| Formula | Symmetry | Method | Electron mass (along c) [m_e] |
|---|---|---|---|
| La2OTe2 | Cmc21 | ML-r²SCAN+rVV10 | 0.80 |
| AlBiSi | P3 | ML-r²SCAN+rVV10 | 0.51 |
| Rb2CdBr2Cl2 | I4/mmm | ML-r²SCAN+rVV10 | 0.54 |
| CaHfSSe2 | P4/mmm | ML-r²SCAN+rVV10 | 0.71 |
| Au4NaS4Sb | R32 | ML-r²SCAN | 0.47 |
| Au2CuO4 | I41/a | ML-r²SCAN | 3.7 |
| InLaMnS3 | Cmcm | ML-r²SCAN+rVV10 | 3.3 |
| GaNaRb2Sb2 | Ibam | ML-r²SCAN+rVV10 | 0.61 |
| Ba3Cr2N8Zn3 | P212121 | ML-r²SCAN | 4.2 |
| CdF9K3Zn2 | P-3m1 | ML-r²SCAN | 0.54 |
| PtS4Si | P4/mmm | ML-r²SCAN | 0.93 |
| BrF2ILi4 | Pmn21 | ML-r²SCAN+rVV10 | 0.45 |